Properties predicted by machine learning (not first-principles results).

| Compound | Space group | Case | Method | Remark | Result |
|---|---|---|---|---|---|
| CsF3Na | C2/m | - | ML-r2SCAN | - | static permittivity 7.9 |
| TiN on BAs(110) | - | - | ML-r2SCAN | - | interface energy 2.14 J/m² |
| BaRhGa | P4/nmm | - | ML-r2SCAN+rVV10 | - | plasma frequency 1.43 eV |
| Al3GaZn | C2/m | pair of Ga_Zn and Zn_Ga antisite defects, charge: 0 | ML-r2SCAN | - | energy to exchange two nearby atoms -0.09 eV |
| Au(001) on MoO3(100) (molybdite structure) | - | - | ML-r2SCAN+rVV10 | this method failed a lab check | work of separation 0.51 J/m² |
| H3N7Na4O21 | P1 | - | ML-r2SCAN+rVV10 | - | energy of formation -0.78 eV/atom |
| Zn12In12Fe6PdAu | P4/mmm | - | ML-r2SCAN | - | predicted band gap 0.00 eV |
| Cu5Ga5N2O10 | P2/m | - | ML-HSE06 | - | electronic permittivity 4.58 |
| film of AlP(110) on Si2N2O(100) | - | - | ML-r2SCAN+rVV10 with HSE06 band edges | - | valence offset (film less substrate) 1.42 eV |
| B5N3O3 | Pmm2 | - | ML-HSE06 | - | electronic permittivity 3.01 |
| CdFe2OTe3 | Pmc2_1 | N dopant on an O site | ML-r2SCAN with HSE06 band edges | further charges may be stable | transition level above valence band (0/-1) 0.16 eV |
| Cd5S4Te | I-4m2 | vanadium dopant on a Cd site, at the chemical potential limit most favorable to the defect | ML-r2SCAN+rVV10 with HSE06 band edges | further charges may be stable | formation energy with Fermi level in mid gap 1.02 eV |
| (11-23) LiMgSSi surface | R-3m | - | ML-r2SCAN | - | adsorption energy of O by r2SCAN -1.17 eV |
| Ag3Sn2Si3P6 | I-43m | O on P's site, in the growth that favours it most | ML-r2SCAN with HSE06 band edges | further charges may be stable | formation energy with Fermi level in mid gap 2.27 eV |
| (112) La2O6PtTi3 surface | I4/mcm | - | ML-r2SCAN | - | surface energy 1.16 J/m2 |
| Be2CLa2Si50Zr | P3m1 | - | ML-r2SCAN | - | bulk modulus 96 GPa |
| amorphous gallium indium tin oxide (Ga0.39In0.35Sn0.26O1.63) | - | - | ML-r2SCAN+rVV10 | a learned potential made the glass | Young's modulus 118 GPa |
| Ca3Ti2O7 | Cmc21 | Ni on Ti's site | an ML model of the study of a defect (r2SCAN, against HSE06's band edges) | further charges may be stable | defect's formation energy in mid-gap, under the growth that favours it 0.44 eV |
| amorphous Al48Y39Sb13 oxide | - | - | an ML model of a learned potential | - | density 4.17 g/cm³ |
| amorphous Hf69Zr20Si11 oxide | - | - | ML-r2SCAN | a learned potential made the glass | static dielectric constant 18.0 |
| Mn3Te4Zn | P-43m | neutral vacant Te site, under tellurium-rich conditions | ML-r2SCAN+rVV10 | - | defect formation energy 3.69 eV |
| LiO8W2Y | P2/c | - | ML-r2SCAN | - | electronic permittivity 4.08 |
| O32PoZr15 | P622 | vacant Zr site, at the chemical potential limit most favorable to the defect | ML-r2SCAN with HSE06 band edges | further charges may be stable | formation energy with Fermi level in mid gap 1.51 eV |
| BiSc2AuO8 | Cmmm | - | ML-HSE06 | - | predicted band gap 2.06 eV |
| CoWZr | Imma | pair of W_Co and Co_W antisite defects, charge: 0 | ML-r2SCAN | - | energy to exchange two nearby atoms 0.83 eV |
| amorphous Ge20Si10Te48Se22 | - | - | ML-HSE06 | a learned potential made the glass | predicted gap without tail states 1.55 eV |
| MgP2Sn | I-42d | migration of the Mg interstitial, ion charge: 2, path: the easiest | ML-r2SCAN+rVV10 on a learned potential's paths | - | migration barrier 0.79 eV |
| LuNaO2PY | P6_3mc | - | ML-r2SCAN | - | bulk modulus 93 GPa |
| rock salt-type CaO(001)–Li(110) interface | - | - | ML-r2SCAN+rVV10 with HSE06 band edges | - | electron barrier 1.35 eV |
| TiAlN2(001) [rock salt (100)]/SiC2N4(100) | - | - | ML-r2SCAN+rVV10 | this method failed a lab check | work of separation 1.76 J/m² |
| CoS2(100)/K2PdCl6(100) interface | - | - | ML-r2SCAN+rVV10 with HSE06 band edges | this method failed a lab check | electron barrier 0.48 eV |
| Ge/Si0.5Ge0.5 on In0.3125Al0.25Ga0.4375As(110) | - | - | ML-HSE06+SOC | this method failed a lab check | hole barrier from the first layer into the second 0.30 eV |